| compound | theory | remark | electron barrier [eV] |
|---|---|---|---|
| Fm-3m Au(111)/Fdd2 Ag2O3(010) interface | ML-r2SCAN+rVV10 with HSE06 band edges | this method failed a lab check | 0.5 |
| Fm-3m Al(110)/Pnma Nd2S3(101) interface, fit 2 | ML-r2SCAN+rVV10 with HSE06 band edges | this method failed a lab check; 4f levels left out | -0.2 |
| Pm-3m ScRh3(111)/P-4m2 InGaP2(100) [zincblende (110)] interface | ML-r2SCAN+rVV10 with HSE06 band edges | this method failed a lab check | 0.7 |
| I4/mcm Mo5Ge3(110)/Fdd2 Ag2O3(010) interface | ML-r2SCAN+rVV10 with HSE06 band edges | this method failed a lab check | 0.3 |
| Cmcm ZrSi(001)/R-3 CaPdF6(01-12) interface | ML-r2SCAN+rVV10 with HSE06 band edges | this method failed a lab check | 0.9 |
| Fm-3m Pt(111) on P-3m1 SrMg2Sb2(0001) | ML-r2SCAN+rVV10 with HSE06 band edges | this method failed a lab check | 0.6 |
| Fm-3m Pt(111)/P6_3/mmc InGaO3(11-20) interface | ML-r2SCAN+rVV10 with HSE06 band edges | this method failed a lab check | 0.8 |
| P4_12_12 Ti5Si4(001)/P4/nmm Ba2OTe(001) interface | ML-r2SCAN+rVV10 with HSE06 band edges | this method failed a lab check | 0.4 |
| Immm V3B4(110)/P4_2/mnm MgSb2O6(100) interface | ML-r2SCAN+rVV10 with HSE06 band edges | this method failed a lab check | -0.2 |
| I4/mcm W2B(001) on R-3m RbHoS2(0001) | ML-r2SCAN+rVV10 with HSE06 band edges | this method failed a lab check; 4f levels left out | 2.9 |
| Pa-3 PdSb2(110)/F-43m ScNiBi(100) interface | ML-r2SCAN+rVV10 with HSE06 band edges | this method failed a lab check | 0.3 |
| P63/mmc CuS(0001) on R-3c Ga2O3(0001), fit 2 | ML-r2SCAN+rVV10 with HSE06 band edges | this method failed a lab check | 1.5 |
| Cmcm ZrSi2(010)/Fm-3m Rb2O(110) interface, fit 3 | ML-r2SCAN+rVV10 with HSE06 band edges | this method failed a lab check | 0.6 |
| I4/mmm WSi2(110)/P6_3/mmc MoS2(0001) interface | ML-r2SCAN+rVV10 with HSE06 band edges | this method failed a lab check | 0.5 |
| Fd-3m TiW(110) [bcc (110)] on I-4 Hg2GeSe4(001) | ML-r2SCAN+rVV10 with HSE06 band edges | this method failed a lab check | 0.2 |
| Fm-3m TiC(100) on Pn-3m SiC2N4(100) | ML-r2SCAN+rVV10 with HSE06 band edges | this method failed a lab check | 3.6 |
| I41/amd Mo2N(101) on P4/nmm LaCuOSe(101), fit 2 | ML-r2SCAN+rVV10 with HSE06 band edges | this method failed a lab check | 1.2 |
| Pmmn Cu3Al(001) on I4/mcm CsN3(100) | ML-r2SCAN+rVV10 with HSE06 band edges | this method failed a lab check | 2.3 |
| Fm-3m Pt(111)/R-3m KDyS2(10-14) interface | ML-r2SCAN+rVV10 with HSE06 band edges | this method failed a lab check; 4f levels left out | 1.3 |
| Pm-3m TmTl(111)/Fm-3m Na2Te(111) interface | ML-r2SCAN+rVV10 with HSE06 band edges | this method failed a lab check; 4f levels left out | 0.2 |
| Pm-3m YZn(100)/Fm-3m ThO2(111) interface, fit 3 | ML-r2SCAN+rVV10 with HSE06 band edges | this method failed a lab check | 1.4 |
| Fm-3m Pt(111)/Pnma NdScO3(100) interface | ML-r2SCAN+rVV10 with HSE06 band edges | this method failed a lab check; 4f levels left out | 3.2 |
| R-3m Bi(0001)/Pnma SrZrO3(010) interface | ML-r2SCAN+rVV10 with HSE06 band edges | this method failed a lab check | 2.5 |
| P-62m Yb3Si5(10-10)/P-3m1 CaI2(0001) interface | ML-r2SCAN+rVV10 with HSE06 band edges | this method failed a lab check | 0.7 |
| P63/mmc Ti(0001) on F-43m BAs(110) | ML-r2SCAN+rVV10 with HSE06 band edges | this method failed a lab check | 1.1 |
| P63/mmc Ti2AlN(0001) on Pmc21 ScAlN2(100) [wurtzite (11-20)], fit 2 | ML-r2SCAN+rVV10 with HSE06 band edges | this method failed a lab check | 1.3 |
| Pm-3m LaZn(110) on P63/mmc TlInS2(10-10) | ML-r2SCAN+rVV10 with HSE06 band edges | this method failed a lab check | -0.2 |
| P-3m1 TiTe2(0001)/P-4m2 InGaSb2(100) [zincblende (110)] interface | ML-r2SCAN+rVV10 with HSE06 band edges | this method failed a lab check | 0.3 |
| P6_3/mmc Cr2AlC(0001)/P-3m1 Ge2As2Te5(0001) interface | ML-r2SCAN+rVV10 with HSE06 band edges | this method failed a lab check | -0.1 |
| R-3m SrSn2As2(0001)/Pnma P2O5(100) interface | ML-r2SCAN+rVV10 with HSE06 band edges | this method failed a lab check | 0.6 |
| Pmmn Cu3Al(100)/Pmn2_1 Cu2HgSiS4(110) interface | ML-r2SCAN+rVV10 with HSE06 band edges | this method failed a lab check | 0.6 |
| Im-3m Cr(111)/P6_3mc BeO(10-10) interface | ML-r2SCAN+rVV10 with HSE06 band edges | this method failed a lab check | 4.5 |